Estimates for ideal, clean interfaces

Crystal  Theory  Remark  Result
orthorhombic NiB(010) grown on trigonal BaSb2O6(10-12)  ML-r²SCAN+rVV10  this method failed a lab check: work of separation  work of interfacial separation 1.17 J m⁻²
Pnma Cd2GeAs4(001) on Fd-3m MgSc2S4(100)  ML-r²SCAN+rVV10  -  work of interfacial separation 0.61 J m⁻²
Pb(001) coating on Si2N2O(110) (sinoite structure)  ML-r²SCAN+rVV10  this method failed its lab check  work of separation (WoS) 0.82 J m⁻²
rhombohedral PtCoO2(0001) grown on cubic TaIr3(111)  ML-r²SCAN+rVV10  -  work of interfacial separation 6.46 J m⁻²
cubic Na2Se(110) grown on trigonal SnS2(0001)  ML-r²SCAN+rVV10  -  work of interfacial separation 0.29 J m⁻²
Rh(111) coating on PdSi(111) (MnP structure)  ML-r²SCAN+rVV10  this method has passed no lab check, and failed one on pairs that react  work of separation (WoS) 3.97 J m⁻²
I-42d AgGaSe2(101) on P42/mnm MgH2(110)  ML-r²SCAN+rVV10  -  work of interfacial separation 0.81 J m⁻²
tetragonal Nb5Te4(110) grown on trigonal MgI2(0001)  ML-r²SCAN+rVV10  this method failed a lab check: work of separation  work of interfacial separation 0.2 J m⁻²